Surrogate-model predictions

estimated r2SCAN meta-GGA predicts that nickel interstitial migration in carborundum (space group P63mc) (4H, 2+ charge state) has a migration barrier of 2.38 eV.